Estimated by a model fitted to DFT

PrMg(110) on top of Fe(110) was studied in surrogate r2SCAN+rVV10, where its work of separation equals 3.03 J/m². Within surrogate r2SCAN+rVV10, P6/mmm TaB2(10-11) on P21/c As2Se3(010) (remark: this method failed a lab check: work of separation) is found to have a work of separation of 0.5 J/m². BeSe(110) on top of Ba4As2O(101) was studied in surrogate r2SCAN+rVV10, where its work of separation equals 0.68 J/m². Within surrogate r2SCAN+rVV10, LiPd(0001) on top of CaF2(111) (remark: this method failed a lab check: work of separation) is found to have a work of separation of 0.65 J/m². Within surrogate r2SCAN+rVV10, hexagonal NbN(10-11) on top of ZrMo2O8(001) (remark: this method failed a lab check: work of separation) is found to have a work of separation of 3.17 J/m². Pnma SrRuO3(010) on Ibam Ti6Ge5(010) was studied in surrogate r2SCAN+rVV10, where its work of separation equals 3.59 J/m². Within surrogate r2SCAN+rVV10, Ti(10-10) on top of Cs2S(001) (remark: this method failed a lab check: work of separation) is found to have a work of separation of 1.16 J/m². Pt3Ge2(001) on top of ZnCl2(100) was studied in surrogate r2SCAN+rVV10 (remark: this method failed a lab check: work of separation), where its work of separation equals 0.61 J/m². Pm-3m MgAg(110) on Pnnm CrB4(001) was studied in surrogate r2SCAN+rVV10, where its work of separation equals 2.64 J/m². Within surrogate r2SCAN+rVV10, BaAgSb(10-10) on top of KZnF3(100) is found to have a work of separation of 0.8 J/m². Within surrogate r2SCAN+rVV10, Cu3Sn(100) on top of LaRh(111) is found to have a work of separation of 2.04 J/m². Within surrogate r2SCAN+rVV10, HoTl(100) on top of Co2MnGa(100) is found to have a work of separation of 3.8 J/m². TaS2(0001) on top of Al(110) was studied in surrogate r2SCAN+rVV10, where its work of separation equals 1.56 J/m². Pt3Ge2(101) on top of MgTe(10-10) was studied in surrogate r2SCAN+rVV10 (remark: this method failed a lab check: work of separation), where its work of separation equals 0.95 J/m². Pm-3m VIr3(100) on P63mc ZnO(11-20) was studied in surrogate r2SCAN+rVV10 (remark: this method failed a lab check: work of separation), where its work of separation equals 3.21 J/m². Within surrogate r2SCAN+rVV10, NaBiO3(0001) on top of SrTiO3(100) is found to have a work of separation of 0.88 J/m².